* orthorhombic TeSb$_{2}$ (Imma): ML-r²SCAN compression modulus 36 GPa
* BaCdZnSb2 (Cmme): ML-r2SCAN+rVV10 ΔH$_{f}$ -0.6 eV/atom
* monoclinic B$_{2}$O$_{2}$S (P2$_{1}$/c): ML-PBE0 estimated VBM–CBM gap 5.5 eV
* orthorhombic SbHgCl$_{4}$ (Pnna): ML-r2SCAN and r2SCAN+rVV10 static dielectric constant 20
* monoclinic N$_{14}$H$_{9}$BrO$_{3}$W (P2$_{1}$): ML-r2SCAN+rVV10 ΔH$_{f}$ -0.2 eV/atom
* amorphous As51Sc37Al12 oxide: ML-HSE (remark: a learned potential made the glass) estimated band gap including tail states 4.9 eV
* CaB4O6F2 (P-3): ML-r2SCAN+U+rVV10 G-modulus 36 GPa
* MnCo3Ga4 (P4/mmm): ML-r²SCAN G-modulus 75 GPa
* In(101)/MoO$_{3}$(100) (molybdite type) stack: ML-r2SCAN+rVV10 with HSE06 band edges n-SBH 0.4 eV
* Y2Zn3Ge3 (Pmmm): ML-r²SCAN estimated VBM–CBM gap 0.0 eV
* rhombohedral ScBO$_{3}$ (scandium orthoborate) (R$\bar{3}$c), Be$_{\mathrm{B}}$ center: ML-HSE (remark: further charges may be stable) (+/0) charge transition level above the VBM 0.6 eV
* Cs2GeTe3 (Cmc21), Te on Ge's site: ML-r2SCAN with HSE06 band edges (remark: further charges may be stable) (0/-) charge transition level above the VBM 1.2 eV